Machine-learning estimates for materials that may not exist.

Task: estimate the ML-DFT-HSE06 result for CuRhGeS4 [Imma].
Answer: ε_inf 10.1

Task: estimate the ML-DFT-HSE06 result for Be7ZnH16 [R-3m].
Answer: ε_inf 3.07

Task: estimate the ML-DFT-HSE06 result for Bi2NiTcO6 [P21/c].
Answer: ε_inf 6.86

Task: estimate the ML-DFT-r2SCAN result for SnBi2Sb4O15 [P2221].
Answer: electronic contribution to the dielectric constant from r2SCAN 4.46

Q: What does ML-DFT-r2SCAN give for AgSnSbO5 [C2/c]?
A: The ε_inf is 4.15.

Task: estimate the ML-r2SCAN0 result for MnTaF7 [Cm].
Answer: ε_inf 2.10

Task: estimate the ML-DFT-r2SCAN result for Na3NpO4(OH)2·3H2O [C2/c].
Answer: ε_inf 2.69

Task: estimate the ML-DFT-r2SCAN result for GdO(OH) [Pmn21].
Answer: ε_inf 3.67

Task: estimate the ML-DFT-HSE06 result for K2W2O7 [P21/c].
Answer: ε_inf 3.64

Q: What does ML-DFT-r2SCAN give for HgAg2S2 [P-3m1]?
A: The ε_inf is 9.1.

Task: estimate the ML-DFT-r2SCAN result for Ag2B2Te3S [C2].
Answer: electronic contribution to the dielectric constant from r2SCAN 9.6

Q: What does ML-DFT-r2SCAN give for Li4IrO5 [P-1]?
A: The electronic contribution to the dielectric constant from r2SCAN is 5.67.

Task: estimate the ML-DFT-r2SCAN result for Li4Ge3Se5O18 [P3121].
Answer: electronic contribution to the dielectric constant from r2SCAN 3.09

Q: What does ML-DFT-HSE06 give for Mn6H10Cl4O8S2Mg [P-1]?
A: The ε_inf is 3.07.

Task: estimate the ML-PBE0 result for Ba3Al4O9 [P-1].
Answer: ε_inf 2.79

Q: What does ML-r2SCAN and r2SCAN+rVV10 give for La2AgScTe5 [Cmc21]?
A: The ε_inf is 11.8.